Surrogate-model predictions

When the rhombohedral nickel(II) sulfide (02$\bar{2}$1)/tetragonal Hf$_{3}$Si$_{2}$(100) interface is calculated with estimated r2SCAN+rVV10, the work of separation is 3.49 J/m². When P4/mmm CoPt(100) on Fdd2 Y3Ge5(001) is calculated with estimated r2SCAN+rVV10, the work of separation is 3.26 J/m². When the orthorhombic K$_{2}$PtS$_{2}$(001)/indium monoselenide (0001) [P$\bar{6}$m2] interface is calculated with estimated r2SCAN+rVV10, the work of separation is 0.31 J/m². We ran estimated r2SCAN+rVV10 on C2/m TiO(20-1) on Fm-3m Ag(111) and found that its work of separation is 1.83 J/m². When the hexagonal chromium aluminum carbide (10$\bar{1}$0)/Td-TaIrTe$_{4}$(001) interface is calculated with estimated r2SCAN+rVV10, the work of separation is 0.8 J/m². When the hexagonal technetium(10$\bar{1}$0)/tetragonal yttrium disilicide (103) interface is calculated with estimated r2SCAN+rVV10, the work of separation is 3.63 J/m². We ran estimated r2SCAN+rVV10 on P-6m2 MoC(11-20) on Cmcm DyCl3(010) (remark: this method failed a lab check: work of separation) and found that its work of separation is 0.73 J/m². When the A15 trichromium silicide (100)/tetragonal AgLaOS(001) interface is calculated with estimated r2SCAN+rVV10 (remark: this method failed a lab check: work of separation), the work of separation is 2.42 J/m². We ran estimated r2SCAN+rVV10 on the cubic cobalt disilicide (111)/cubic LuMg(100) interface and found that its work of separation is 3.55 J/m². We ran estimated r2SCAN+rVV10 on the cubic hafnium dodecaboride (100)/hexagonal Ti$_{2}$AlC(0001) interface and found that its work of separation is 5.26 J/m². When the sodium(110)/tantalum nitride (10$\bar{1}$0) (tungsten carbide type) interface is calculated with estimated r2SCAN+rVV10 (remark: this method has passed no lab check, and failed one on pairs that react), the work of separation is 1.36 J/m². When Re(0001) on SiO2(001) (α-cristobalite structure) is calculated with estimated r2SCAN+rVV10 (remark: this method failed a lab check: a work of adhesion's change between two substrates), the work of separation is 2.58 J/m². When Fm-3m ZrO2(111) on I41/amd TbPO4(100) is calculated with estimated r2SCAN+rVV10, the work of separation is 1.27 J/m². When the hexagonal zirconium diboride (0001)/hexagonal tungsten mononitride (0001) interface is calculated with estimated r2SCAN+rVV10, the work of separation is 6.15 J/m². We ran estimated r2SCAN+rVV10 on P63/mmc Ti3Al(0001) on Pm-3m SrTl(110) and found that its work of separation is 2.06 J/m². When the hexagonal terbium(10$\bar{1}$0)/rhombohedral Ti$_{5}$Al$_{2}$C$_{3}$(0001) interface is calculated with estimated r2SCAN+rVV10, the work of separation is 2.8 J/m².